compound & symmetry & system & theory & remark & result \\
\hline
RhLaSi & P2_13 & (100) slab & ML-r²SCAN & - & work function φ 3.30 eV \\
Li2ZnSiSe4 & Cmcm & (010) slab, from the bulk band edges & ML-r2SCAN+rVV10 & - & ionization energy 5.68 eV \\
Ir3Co4NbTiMg2 & P-3m1 & - & ML-r²SCAN & - & direction-averaged coefficient of linear thermal expansion (CLTE) at 300 K 9.1 ppm/°C \\
amorphous 70.1TeO2–29.9B2O3 (mol%) & - & - & ML-r2SCAN+rVV10 & a learned potential made the glass & energy of formation from the elements -1.64 eV atom⁻¹ \\
CsPbF3(110) on top of Al2AsP(100) [P-4m2] [zincblende (110)] & - & - & ML-r2SCAN+rVV10 with HSE06 band edges & - & valence band offset of CsPbF3 with respect to Al2AsP -0.87 eV \\
Li2NaAsS4 & I-42m & native Na interstitial (Na_i) & ML-r2SCAN+rVV10 with HSE06 band edges & further charges may be stable & E(+/0) - E_VBM 2.49 eV \\
amorphous 83SnO2–10SiO2–7ZnO (mol%) & - & - & ML-r2SCAN+rVV10 & a learned potential made the glass & mass per unit volume 6.11 g/cc \\
Mo3Te4 & P-1 & neutral Mo vacancy, Mo-rich & ML-r²SCAN & - & ΔEf 1.42 eV \\